Machine-learning estimates, not calculations

formula; symmetry; case; functional; remark; result
baddeleyite (ZrO₂); -; W–Ba complex (W_Zr–Ba_Zr); ML-predicted HSE; -; binding energy (positive if they attract) (Fermi level at the host's own trapped hole's level) -0.33 eV
zincblende InP; -; Sᵢ diffusion, doubly negative; estimated r²SCAN; -; migration barrier 1.13 eV
cubic Y₂O₃; -; vacancy–Ta complex (V_O–Ta_Y); ML-predicted HSE; shallow levels aren't counted; transition level below conduction band (-1/-2) 0.34 eV
A-type La₂O₃; -; Sr–Br complex (Sr_La–Br_O); estimated HSE; shallow levels aren't counted; transition level below conduction band (+3/+2) 5.02 eV
diamond-cubic Ge; Fd-3m; interstitial Cu next to interstitial Li; ML-HSE; -; binding energy (positive if they attract) (between neutral defects) 0.08 eV
rutile (TiO₂); -; N–C complex (Nᵢ–C_Ti); estimated HSE; shallow levels aren't counted; transition level above valence band (+2/+1) 1.59 eV
bixbyite In2O3; Ia-3; Lu on In's site next to Na on In's site; ML-HSE; -; binding energy (positive if they attract) (between neutral defects) 0.2 eV
wurtzite GaN; -; P–As complex (P_N–As_Ga); ML-predicted HSE; shallow levels aren't counted; transition level above valence band (+2/0) 2.35 eV
4H-SiC; P63mc; Ge on C's site next to Re on Si's site; estimated HSE; shallow levels aren't counted; transition level above valence band (+2/+1) 0.97 eV
rhombohedral LaAlO₃; -; Hᵢ diffusion, singly positive; ML-HSE; -; migration barrier 0.51 eV
C; #227; H–F complex (Hᵢ–Fᵢ); ML-predicted HSE; -; binding energy (positive if they attract) (F_i(-1) + H_i(0) → F_i–H_i(-1)) 0.51 eV
zincblende CdTe; -; Pdᵢ diffusion, singly positive; estimated r²SCAN; -; migration barrier 0.34 eV
o-HfO₂; #29; S–Lu complex (S_O–Lu_Hf); ML-HSE; -; binding energy (positive if they attract) (Lu_Hf(-1) + S_O(+4) → Lu_Hf–S_O(+3)) 0.97 eV
HfZrO4; Pc; Ge on Zr's site next to interstitial Mn, an ordered alloy; estimated HSE; shallow levels aren't counted; transition level above valence band (-1/-2) 4.28 eV
antiferrodistortive SrTiO₃; -; F–Be complex (Fᵢ–Be_Ti); ML-HSE; -; binding energy (positive if they attract) (between neutral defects) 0.6 eV
fluorite CeO₂; -; Si–Hf complex (Si_O–Hf_Ce); ML-HSE; shallow levels aren't counted; transition level below conduction band (0/-1) 0.72 eV